Machine-learning estimates (not calculations)

ML-DFT-r2SCAN run on Ag48Se7S7O2F16 (Pnma) finished: elastic stiffness C11 = 81 GPa
ML-DFT-r2SCAN run on SrRh2Cu3 (Cmcm) finished: reflectance at 633 nm = 58 %
ML-DFT-r2SCAN run on CaY7Mg8Si7B (P63/mmc) finished: width of the photon-energy range with hyperbolic dispersion = 0.00 eV
ML-DFT-r2SCAN run on calcium pentahydridoaluminate (Pbcm) finished: ε0 − ε∞ = 8
ML-DFT-r2SCAN run on ordered Sr0.5Ba0.5Ag (P42/mnm) finished: resistivity × MFP along the best axis = 17 ×10⁻¹⁶ Ω m²
ML-DFT-r2SCAN run on La2TcO5 (I4/m) finished: vibrational Helmholtz energy A_vib at 298 K = 25 meV atom⁻¹
ML-DFT-r2SCAN run on NbAg4Zn5 (P4/mmm) finished: characteristic Debye temperature Θ = 277 K
ML-DFT-r2SCAN run on SrLa3InGa3B4 (P3m1) finished: mean interband ε″ (800–2500 nm) = 26